Ru (0001) on Ga2O3 (100) (β-gallia type) by ML-r2SCAN+rVV10 (remark: this method failed a lab check) → work of separation W_sep 1.14 J/m2
Ga2Ge3La18Sb25Y12 [Cmc2_1, orthorhombic] by ML-r2SCAN+rVV10 → predicted VBM–CBM gap 0.00 eV
Al4In4O11 [P1, triclinic] by ML-r²SCAN → G-modulus 74 GPa
interface of PbHfO3 with SrSnO3, pseudomorphic on NdScO3(001) by an ML model of a dielectric-dependent hybrid with spin–orbit coupling (remark: this method failed a lab check) → band offset VBM(first layer) − VBM(second layer) 1.49 eV
CuLaSTe [R-3m, rhombohedral], N incorporated on the S sublattice (NS) by ML-HSE06 (remark: further charges may be stable) → acceptor ionization energy (0/1-) 0.05 eV
CaF2-type NiSi2 (110) on top of cubic SiGe (110) by ML-r2SCAN+rVV10 with HSE06 band edges (remark: this method failed a lab check) → electron injection barrier 0.63 eV
amorphous Hf0.69Y0.23Si0.08O1.89 by ML-r2SCAN+rVV10 (remark: a learned potential made the glass) → elastic modulus 135 GPa
Fm-3m Ba2MgWO6(111) on C2/m Ga2O3(100) by ML-r2SCAN+rVV10 with HSE06 band edges → band offset VBM(film) − VBM(substrate) 1.20 eV
Al2ErRh [Cmcm, orthorhombic], neutral Rh vacancy defect (VRh), Rh-rich limit by ML-r²SCAN → formation enthalpy 3.15 eV
Ca3OTe2 [P-3m1], Fe on Ca's site by ML-r2SCAN with HSE06 band edges (remark: further charges may be stable) → acceptor ionization energy (0/1-) 1.98 eV
TiAg on amorphous Al2O3 by ML-r²SCAN (remark: a learned potential made the glass) → unrelaxed work of adhesion 1.33 J/m2
film of Mg5Ga2 on SiGe (110) by ML-r2SCAN with HSE06 band edges (remark: this method failed a lab check) → electron injection barrier 0.69 eV